Estimates from a network trained on simulations for possibly hypothetical materials (not calculations)

Formula  Space group  System  Method  Cv-weighted anharmonic phonon linewidth as % of frequency
RaSrB2H2O6  Pmm2  temperature: 300 K  ML-DFT-r2SCAN  5.59
BaMoO4  I41/a  at 300 K  ML-DFT-r2SCAN  2.88